| Formula | Space group | Case | Theory | Remark | Result |
|---|---|---|---|---|---|
| MgNiCu | Pnma | - | ML-r2SCAN meta-GGA | - | density 6.11 g/cm³ |
| Cl4 Ga2 Po2 S1 Zn1 | #4 | at a temperature of 300 K | ML-r2SCAN+rVV10 | - | lattice thermal diffusivity 0.62 mm²/s |
| ScGa3Rh2 | Cmmm | - | ML-r2SCAN meta-GGA | - | reflectance (633 nm) 51.1 % |
| Co8 Er3 Si4 Zn1 | #221 | - | ML-r2SCAN meta-GGA | 4f moments left out | largest atomic moment 1.04 μB |